Estimated by a model fitted to DFT

β-gallium oxide, diffusion of interstitial Ge, neutral; ML-predicted r2SCAN; migration barrier: 0.47 eV
zinc-blende ZnTe, Zn-vacancy-assisted migration of Zn-site W, -1 charge state; ML-r2SCAN; migration barrier: 1.62 eV
zircon-type hafnium silicate, diffusion of interstitial Nb, +1 charge state; estimated r2SCAN; migration barrier: 0.74 eV
ZnSe (F-43m), S migration by the vacancy mechanism, zinc-blende, on Se's site, paired with a vacancy of Se, charge 0; ML-r2SCAN; migration barrier: 2.2 eV
zinc-blende indium phosphide, diffusion of interstitial S, -2 charge state; surrogate HSE06; migration barrier: 1.15 eV
GaSb (F-43m), P migration by the interstitial mechanism, zinc-blende, charge 0; ML-predicted r2SCAN; migration barrier: 0.53 eV
zinc-blende aluminum arsenide, As-vacancy-assisted migration of As-site I, +1 charge state; ML-estimated HSE06; migration barrier: 2.9 eV
bcc niobium, Nb-vacancy-assisted migration of Nb-site O; ML-predicted r2SCAN; migration barrier: 1.01 eV
rock-salt magnesium oxide, diffusion of interstitial Pt, neutral; ML-predicted r2SCAN; migration barrier: 0.69 eV
4H-silicon carbide, diffusion of interstitial Ti, +1 charge state; ML-predicted HSE06; migration barrier: 2.98 eV
SnO (P4/nmm), S migration by the interstitial mechanism, tetragonal, charge +2; ML-estimated r2SCAN; migration barrier: 1.06 eV
bixbyite yttrium oxide, O-vacancy-assisted migration of O-site P, +3 charge state; surrogate HSE06; migration barrier: 1.76 eV